We used a machine-learned model to estimate what the named method would give for every value below; these are not calculations or measurements. Some random noise has been added.

Here the pair binding energy (energy of the isolated neutral defects minus that of the neutral pair) for the P-on-Zr substitution with Hf at a site normally held by Zr as its nearest neighbour in ZrO2 (P21/c) is given by ML-estimated HSE06 as -0.2 eV.
ML-estimated HSE06 predicts the binding energy for a vacant O site and substitutional Fe on the Si site on neighbouring sites in HfSiO4 (remark: all defects neutral) to be 4.3 eV.
Our ML-estimated HSE06 estimate of the association energy (energy released on pairing, with all species neutral) for vanadium on the La sublattice next to the Li-on-Al substitution in LaAlO3 is about 4.82 eV.
The ML-estimated HSE06 result for the binding energy of the nearest-neighbour configuration of a single Sc adatom and one Ag atom adsorbed on the sheet in monolayer MoSe2 (remark: all defects neutral) is 2.23 eV.
